Surrogate-model predictions for possibly hypothetical materials.

When CsNa₂BiCl₆ (C2/c, #15) is calculated with ML-DFT (r2SCAN), the E_g (r2SCAN, no SOC) is 4.26 eV. When C9H7NO4Zn (C2/c) is calculated with ML-DFT (r2SCAN), the E_g (r2SCAN, no SOC) is 3.62 eV. We ran ML-DFT (r2SCAN) on TlNaTeCl₆ (P312, #149) and found that its E_g (r2SCAN, no SOC) is 2.74 eV. When C₁₈H₁₂N₆PtS₄ (P-1, #2) is calculated with ML-DFT (r2SCAN), the E_g (r2SCAN, no SOC) is 0.93 eV. When InSn₂Bi₄As₂O₁₈ (C2/c, #15) is calculated with ML-DFT (r2SCAN), the E_g (r2SCAN, no SOC) is 0.35 eV. We ran ML-DFT (r2SCAN) on LiAl(HPO₄)₂ (P2₁/c, #14) and found that its E_g (r2SCAN, no SOC) is 6.70 eV. When Ba₂CaSnSe₄ (P2/m, #10) is calculated with ML-DFT (r2SCAN), the E_g (r2SCAN, no SOC) is 1.82 eV. When Li₂ZnGeSe₄ (I-4, #82) is calculated with ML-DFT (r2SCAN), the E_g (r2SCAN, no SOC) is 2.25 eV.